Estimated by a model fitted to DFT

Task: estimate the estimated HSE06 result for a defect pair of silicon-site silver and silicon-site vanadium in 4H-SiC.
Answer: pairing energy for neutral defects (positive if bound) 1.11 eV

Q: What does ML-estimated HSE06 give for a defect pair of hafnium-site silicon and oxygen-site tellurium in monoclinic HfO2 [P21/c]?
A: The pairing energy for (Si_Hf-Te_O)^{••••••••} from Si_Hf^{×} + Te_O^{••••••••} (positive if bound) is 2.84 eV.

Q: What does ML-HSE06 give for a defect pair of silicon-site arsenic and silicon-site arsenic in beta-Si3N4?
A: The pairing energy for (As_Si-As_Si)′′′′ from As_Si′′′ + As_Si′ (positive if bound) is -0.68 eV.

Task: estimate the ML-estimated HSE06 result for a defect pair of indium-site germanium and indium-site sodium in bixbyite In2O3.
Answer: pairing energy for (Ge_In-Na_In)^{×} from Ge_In^{•} + Na_In′ (positive if bound) 0.81 eV

Q: What does surrogate HSE06 give for vanadium migration by the interstitial mechanism in ZnTe [F-43m] (zinc-blende, charge +2)?
A: The migration barrier is 0.93 eV.

Task: estimate the ML-predicted HSE06 result for a defect pair of beryllium at a substitutional site and the manganese interstitial in cubic C [Fd-3m] (remark: shallow levels aren't counted).
Answer: E(0/+1) - E_VBM 2.5 eV

Q: What does estimated r2SCAN give for interstitial tungsten (W_i) diffusion in tetragonal ZrO2 [P42/nmc] (q=+3)?
A: The migration barrier is 2.18 eV.

Q: What does ML-predicted HSE06 give for a defect pair of a silicon vacancy and the iron interstitial in Si (remark: shallow levels aren't counted)?
A: The E_CBM - E(-1/0) is 0.33 eV.

Q: What does ML-r2SCAN give for diffusion of the Cl_As-V_As complex in GaAs (q=-1)?
A: The migration barrier is 2.71 eV.

Task: estimate the estimated HSE06 result for a defect pair of sulfur-site oxygen and the carbon interstitial in zinc blende ZnS (remark: shallow levels aren't counted).
Answer: E(-2/-1) - E_VBM 2.78 eV

Q: What does ML-predicted r2SCAN give for interstitial iodine (I_i) diffusion in corundum Al2O3 [R-3c] (q=+3)?
A: The migration barrier is 2.84 eV.

Task: estimate the estimated HSE06 result for interstitial titanium (Ti_i) diffusion in ZnSe (q=+2).
Answer: migration barrier 1.27 eV

Task: estimate the surrogate HSE06 result for a defect pair of oxygen-site selenium and the chlorine interstitial in β-Ga2O3 (remark: shallow levels aren't counted).
Answer: acceptor ionization energy (-1/0) 3.58 eV

Task: estimate the ML-predicted HSE06 result for Cd on Zr's site next to interstitial Cr in HfZrO4 [Pc] (an ordered alloy).
Answer: pairing energy for (Cd_Zr-Cr_i)^{×} from Cd_Zr′′ + Cr_i^{••} (positive if bound) 1.4 eV

Q: What does estimated HSE06 give for a defect pair of oxygen-site tellurium and silicon-site zinc in α-quartz SiO2 [P3221]?
A: The pairing energy for (Te_O-Zn_Si)^{••} from Te_O^{••} + Zn_Si^{×} (positive if bound) is 6.15 eV.

Q: What does ML-predicted HSE06 give for a defect pair of magnesium-site carbon and the vanadium interstitial in MgO (remark: shallow levels aren't counted)?
A: The acceptor ionization energy (-1/0) is 4.87 eV.

Task: estimate the surrogate HSE06 result for a defect pair of oxygen-site tellurium and the iron interstitial in C-type Sc2O3.
Answer: pairing energy for (Te_O-Fe_i)′′ from Te_O′′ + Fe_i^{×} (positive if bound) 0.89 eV

Task: estimate the ML-estimated HSE06 result for a defect pair of indium-site aluminum and indium-site hafnium in InP.
Answer: pairing energy for neutral defects (positive if bound) -0.03 eV

Q: What does ML-estimated HSE06 give for a defect pair of aluminum-site hafnium and aluminum-site lanthanum in AlN?
A: The pairing energy for (Hf_Al-La_Al)^{×} from Hf_Al^{×} + La_Al^{×} (positive if bound) is 0.38 eV.

Q: What does ML-predicted HSE06 give for a defect pair of tellurium-site fluorine and cadmium-site titanium in CdTe?
A: The pairing energy for p-type limit, E_F = E_v (positive if bound) is -0.34 eV.

Task: estimate the ML-predicted HSE06 result for a defect pair of the nitrogen interstitial and the vanadium interstitial in rutile SnO2 [P42/mnm] (remark: shallow levels aren't counted).
Answer: E(+3/+4) - E_VBM 0.51 eV

Task: estimate the estimated HSE06 result for a defect pair of molybdenum-site carbon and sulfur-site fluorine in 2H-MoS2 [P63/mmc] (remark: shallow levels aren't counted).
Answer: acceptor ionization energy (-1/0) 0.55 eV

Task: estimate the ML-HSE06 result for a defect pair of nitrogen-site arsenic and gallium-site yttrium in GaN (remark: shallow levels aren't counted).
Answer: E(0/+1) - E_VBM 0.62 eV

Task: estimate the surrogate r2SCAN result for Mn migration by the interstitial mechanism in Ge [Fd-3m] (diamond-cubic, charge 0).
Answer: migration barrier 0.3 eV